* Ca₃Ni₇PtZn₂₁ (#71): ML-r2SCAN imaginary part of the dielectric constant at a wavelength of 633 nm 16.9
* AsAu₂S (#166): ML-r2SCAN imaginary part of the dielectric constant at a wavelength of 633 nm 12.7
* Ca₅GaIn₂ (#143): ML-r2SCAN imaginary part of the dielectric constant at a wavelength of 633 nm 15.4
* FeCo2Pt (I-4m2): ML-r2SCAN imaginary part of the dielectric constant at a wavelength of 633 nm 26.8